## BaZnPF (P4/nmm, No. 129)
ML-r2SCAN results
vibrational Helmholtz energy A_vib at 600 K: -152 meV atom⁻¹

## AgSiSbO₅ (C2/c, No. 15)
ML-r2SCAN results
vibrational Helmholtz energy A_vib at 600 K: -36 meV atom⁻¹